{"compound": "Fe2O2(OH)2·H2O", "space_group": "P21", "method": "ML-r2SCAN+U", "remark": "without LO-TO splitting", "maximum zone-center phonon frequency (no LO-TO splitting) [1/cm]": 3564}
{"compound": "B2Bi2MnO7", "space_group": "Pca21", "method": "ML-r2SCAN+U", "E_f [eV per atom]": -2.07}
{"compound": "rhodium dioxide/SiGe(110) stack", "method": "ML-r2SCAN", "interfacial energy [J/m^2]": -5.58}
{"compound": "rhodium silicide (110) (FeSi type) with a platinum(001) overlayer", "method": "ML-r2SCAN+rVV10", "remark": "this method failed a lab check", "separation work [J/m^2]": 4.11}
{"compound": "AlxGa1−xP (x = 0.9375)/gallium arsenide, strained to AlAs0.4375P0.5625 (001)", "method": "ML-HSE06+SOC", "remark": "this method failed a lab check", "Ec(GaAs) - Ec(Al0.9375Ga0.0625P) [eV]": 0.42}
{"compound": "SrGa4O7(110)/InGaSb2(001) [zincblende (100)]", "method": "ML-r2SCAN+rVV10", "remark": "this method failed a lab check", "ideal work of separation (W_sep) [J/m^2]": 1.13}
{"compound": "amorphous Al46Si43Ta11 oxynitride with 14% N", "method": "an ML model of a learned potential", "density (d) [g/cm^3]": 3.32}
{"compound": "FGaS", "space_group": "Pm", "method": "ML-r2SCAN+rVV10", "electron effective mass [mₑ]": 0.39}
{"compound": "NbB2 on GaAs(001)", "method": "ML-r2SCAN", "interfacial energy [J/m^2]": 1.38}
{"compound": "Ag(111) on RuO2(110) (rutile structure)", "method": "ML-r2SCAN+rVV10", "remark": "this method failed a lab check", "separation work [J/m^2]": 1.45}
{"compound": "Co5Pt2", "space_group": "C2/m", "system": "(001) surface", "method": "ML-r2SCAN", "WF [eV]": 4.79}
{"compound": "HfO4Rb2", "space_group": "C2/c", "system": "O diffusion via vacancies, ion charge: -2, path: the easiest", "method": "ML-r2SCAN on a learned potential's paths", "diffusion energy barrier [eV]": 0.83}